1. monolayer arsenene on Pt3Sn(111): ML-r²SCAN+rVV10 unrelaxed work of separation 1.51 J/m²
2. AsScSe3 (C2/m), zirconium incorporated on the arsenic sublattice (Zr_As), in the growth that favours it most: ML-r²SCAN+rVV10 with HSE06 band edges (remark: further charges may be stable) formation energy with Fermi level in mid gap 0.78 eV
3. Rh2AgSi (Fm-3m): ML-r2SCAN bulk modulus 211 GPa
4. Rb2Ca2Hf5Sb3As5 (R-3m): ML-r2SCAN shear modulus 30.3 GPa
5. Li8Ta2O9 (P-1), antimony incorporated on the lithium sublattice (Sb_Li): ML-r²SCAN with HSE06 band edges (remark: further charges may be stable) transition level above valence band (+1/0) 4.02 eV
6. Ce(111) on a Ta2O5(100) substrate: ML-r²SCAN+rVV10 (remark: this method failed a lab check) work of separation 2.11 J/m²
7. MgAl2O4(100) on top of Ag2ZnSiO4(010): ML-r²SCAN+rVV10 with HSE06 band edges valence offset (film less substrate) -1.19 eV
8. Lu2PdAl (P4/mmm): ML-r²SCAN, quasi-harmonic to first order mean linear thermal expansion at 300 K by r2SCAN 12.2 10⁻⁶/K
9. BaInF5 (C2/c), fluorine self-interstitial (F_i): ML-HSE06 (remark: further charges may be stable) transition level above valence band (0/-1) 1.84 eV
10. amorphous Si79Y21 oxide: an ML model of a learned potential density 2.77 g/cm³
11. crystalline Zr3ScN4 on amorphous HfO2 with 7 O/nm² between them: ML-r2SCAN (remark: a learned potential made the glass) unrelaxed work of separation 4.56 J/m²
12. W host with Hg solute at T = 550 K: ML-r2SCAN free energy of segregation to grain boundaries -1.78 eV
13. a-(La2O3)0.626(SnO2)0.228(SiO2)0.146: ML-r2SCAN (remark: a learned potential made the glass) static dielectric constant 22.6
14. a-Si0.73Mg0.27O0.976N0.503: ML-r2SCAN (remark: a learned potential made the glass) formation energy -2.22 eV/atom
15. stannite-type Cu2MnGeSe4, lanthanum incorporated on the selenium sublattice (La_Se): ML-HSE06 (remark: further charges may be stable) transition level above valence band (0/-1) 0.85 eV
16. K2Ni2Si2O7 (P-31m): ML-HSE06 electronic permittivity 3.06